Estimated by a model fitted to DFT

P63mc AlN(11-20) with a Fm-3m Cs2ZrCl6(100) overlayer was studied in ML-estimated r2SCAN+rVV10, where its work of separation equals 0.3 J/m².